Rough figures, taken from calculations and perturbed at random

* beta-Ga2O3, iron–lithium defect pair (FeGa–LiGa): approximate HSE pair binding energy (n-type limit, EF = Ec, positive means attraction) 0.13 eV